1. Hf2TaRu5Pt2 (No. 127): ML-DFT-r2SCAN RMS Fermi velocity 3.45 ×10⁵ m/s
2. HfNbSi4 (No. 63): ML-DFT-r2SCAN average phonon frequency ⟨ω⟩ 257 cm⁻¹